Values estimated by a neural network for possibly hypothetical materials.

MgRh2Nb (Pmmm), (010) surface plane | ML-r2SCAN | surface energy per unit area: 1.94 J m-2
MgScCF (P6_3mc) | ML-r2SCAN | hole effective mass: 1.88 m_0
Y4Nb3Sn4Ge4Mo3 (Cm), (001) surface plane | ML-r2SCAN | WF: 3.58 eV
Zr3Ir on top of AlGaSb2(110) | ML-r2SCAN | interfacial energy σ: 0.02 J m-2
Pd3Ge2P (Cmc2_1) | ML-r2SCAN | predicted electronic band gap: 0.00 eV
AlMgLiP2 (Pna2_1), phosphorus vacancy | ML-r²SCAN with HSE06 band edges (remark: further charges may be stable) | E(0/+1) - E_VBM: 1.78 eV
CaCuHfP3O12 (R3c) | ML-r2SCAN | electron effective mass: 13.2 m_0
Sn0.0625Ge0.9375/In0.125Al0.875As0.9375P0.0625 heterojunction, pseudomorphic on Si0.625Ge0.375(001) | ML-HSE06 + spin-orbit coupling (remark: this method failed a lab check) | valence-band edge of Ge0.9375Sn0.0625 above that of In0.125Al0.875As0.9375P0.0625: 1.24 eV
C4H8AgNO3S2 (P21/c) | ML-r²SCAN+rVV10 | electron effective mass: 2.8 m_0
PuAgO4 (Cmmm) | ML-r2SCAN | predicted electronic band gap: 0.15 eV
Cr2BiScO8 (I-4m2) | ML-r²SCAN+rVV10 | modulus of rigidity (G): 47.7 GPa
Al0.8125Ga0.1875As0.9375P0.0625/Ge0.28125Si0.71875 heterojunction, pseudomorphic on Ge(110) | ML-HSE06 + spin-orbit coupling (remark: this method failed a lab check) | conduction-band edge of Si0.71875Ge0.28125 above that of Al0.8125Ga0.1875As0.9375P0.0625: -0.36 eV
crystalline HfTi on amorphous HfO2 | ML-r2SCAN (remark: a learned potential made the glass; this method failed a lab check) | EWF: 3.59 eV
Ta14Hg3O24 (P1) | ML-HSE06 | predicted electronic band gap: 0.51 eV
In4AlB6Sb2As9 (Cc), arsenic antisite on the indium site | ML-r²SCAN+rVV10 with HSE06 band edges (remark: further charges may be stable) | E(0/+1) - E_VBM: 0.53 eV
BiGaO3/LaSc0.5Al0.5O3 heterojunction, pseudomorphic on NaNbO3(001) | an ML model of a dielectric-dependent hybrid + spin-orbit coupling (remark: this method failed a lab check) | conduction-band edge of LaAl0.5Sc0.5O3 above that of BiGaO3: 2.10 eV
P4/nmm LaOBr(001) on F-43m CdTe(110) | ML-r²SCAN+rVV10 with HSE06 band edges | valence-band edge of LaOBr above that of CdTe: -2.30 eV
InTi3B (Pm-3m), single Ti ↔ In site swap, charge: 0 | ML-r2SCAN | site-exchange energy for two neighboring atoms: 3.01 eV
InTlBa2Se5 (Cmc2_1), (530) surface plane | ML-r2SCAN | surface energy per unit area: 0.40 J m-2
PtTe2/monolayer α-In2Se3 (octahedral In down) contact | ML-r²SCAN+rVV10 | work of adhesion W_adh for rigid separation: 0.35 J m-2
amorphous La20Si59Sb21 | ML-r²SCAN+rVV10 (remark: a learned potential made the glass) | Young's modulus E: 59 GPa
amorphous 59.4SiO2·14.3Al2O3·26.3MgO | ML-r2SCAN (remark: a learned potential made the glass) | predicted bandgap with tail states: 4.38 eV
Th2ZrO6 (C2/m) | ML-r2SCAN | electronic contribution to the dielectric constant from r2SCAN: 4.56
Co2Ni3Ir (P-4m2), (201) surface plane | ML-r2SCAN | surface energy per unit area: 2.32 J m-2